Zr0.58Al0.33Nb0.09O1.88 glass | ML-r2SCAN with HSE06's shift (remark: a learned potential made the glass; this method failed a lab check) | estimated optical gap E_opt from Tauc extrapolation: 4.64 eV
BiScSe3 in Pnma, No. 62, neutral Se vacancy (VSe), Se-rich conditions | ML-r2SCAN+rVV10 | ΔEf: 2.11 eV
β-Al1.25Ga0.75O3/β-Al1.5Ga0.5O3 on β-Ga2O3(−201) | an ML model of a dielectric-dependent hybrid with spin–orbit coupling (remark: this method failed a lab check) | conduction-band offset (second layer minus the first layer): 0.18 eV
Bi2Sb2Te3S3 in R3m, No. 160 | ML-r2SCAN+D4 | bulk modulus: 30.4 GPa
Sn2Ge2SbBr2 in R3m, No. 160 | ML-r2SCAN meta-GGA | bulk modulus: 21.4 GPa
Zn2Si5O12 in P1, No. 1 | ML-r2SCAN+rVV10 (remark: without LO-TO splitting) | maximum zone-center phonon frequency (no LO-TO splitting): 1186 cm^-1
GaAs–In0.625Al0.1875Ga0.1875P heterointerface on a (001) InP substrate | ML-HSE06 with spin–orbit coupling (remark: this method failed a lab check) | valence-band offset (first layer minus the second layer): 0.58 eV
MnSn2S4 in Cmmm, No. 65 | ML-r2SCAN meta-GGA | E_f: -0.56 eV atom⁻¹
Co2Cr3O12 in Pbcn | ML-r2SCAN+U | effective mass of a hole (m*h): 9.8 mₑ
BaCaPd2 in Cmm2, (011) surface | ML-r2SCAN meta-GGA | electron work function: 2.44 eV
NbPd3 on GaP(110) | ML-r2SCAN with HSE06 band edges (remark: this method failed a lab check) | φBn: 1.22 eV
Ti2ZrC4 in P4/mmm | ML-DFT (PBEsol) | modulus of elasticity in shear: 138 GPa
GdPO3S in P-1, No. 2, absolute temperature 300 K | ML-r2SCAN+rVV10 | monoisotopic lattice thermal conductivity: 2.33 W m-1 K-1
AgCuIn2S4 in I-42m, No. 121, Si substitutional on Ag (SiAg) | ML-r2SCAN with HSE06 band edges (remark: further charges may be stable) | (+1/0) CTL above the VBM: 1.05 eV
ZrNb4CdO11 in Pbcn, No. 60 | ML-HSE06 hybrid DFT | ε(0): 27.1
amorphous Ta78Te22 oxide | ML-r2SCAN with HSE06's shift (remark: a learned potential made the glass; this method failed a lab check) | estimated optical gap E_opt from Tauc extrapolation: 4.31 eV
TiAl(110) [P4/mmm]/Y2S3(10-1) [P2_1/m] | ML-r2SCAN+rVV10 with HSE06 band edges (remark: this method failed a lab check) | φBn: 0.22 eV
SrHf0.25Sn0.75O3/Ba0.5Sr0.5HfO3 on AgNbO3(001) | an ML model of a dielectric-dependent hybrid with spin–orbit coupling (remark: this method failed a lab check) | valence-band offset (first layer minus the second layer): -0.26 eV
Tl3ErSe3 in P2_1/m, No. 11, neutral Se vacancy (VSe), Se-rich conditions | ML-r2SCAN meta-GGA | ΔEf: 2.94 eV
MgMo3O4(100) surface in P-1, No. 2, from the bulk band edges | ML-HSE06 hybrid DFT | ionization potential (IP): 3.96 eV
diamond(110)–NbB2 interface | ML-r2SCAN meta-GGA | areal energy density of the interface: 4.19 J m-2
amorphous Al60Ti30Ga10 oxide | ML-r2SCAN+rVV10 (remark: a learned potential made the glass) | formation energy per atom (E_form): -3.13 eV atom⁻¹
Y10Sc10Ag7Sb6Au7 in C2/m, No. 12 | ML-r2SCAN+rVV10 | Drude plasma frequency: 1.74 eV
Ac2ZnS4 in Fd-3m, No. 227 | ML-r2SCAN meta-GGA | effective mass of a hole (m*h): 1.26 mₑ